ML-r2SCAN with hybrid band edges predicts that amorphous Hf0.6Dy0.4O1.8 in contact with gallium nitride (remark: a learned potential made the glass; this method failed a lab check; 4f levels left out) has a conduction band offset (barrier for electrons) of 1.74 eV.